Surrogate-model predictions for materials that may not exist

| formula | symmetry | functional | result |
|---|---|---|---|
| Hf6N10Y3 | R-3m | ML-r2SCAN | lowest plasmon 2 eV |
| ScCoAs | Pnma | ML-r2SCAN | reflectance (450 nm) 45 % |
| AsZr2 | I4/mmm | ML-r2SCAN | density 7.1 g/cm³ |
| Pd2PtSi | Fmmm | ML-r2SCAN | daylight through a 10 nm film 19 % |
| BaCa14Pd7Zn9 | Pmmn | ML-r2SCAN | reflectance (550 nm) 64 % |
| Al4NiSi2Sr | P4/mmm | ML-r2SCAN | Young's modulus 152 GPa |
| Ca2CuSi2 | C2/m | ML-r2SCAN | elastic constant (C13) 32 GPa |
| half-Heusler PtSnTh | - | ML-r2SCAN | largest clamped film e31f 0.7 C/m² |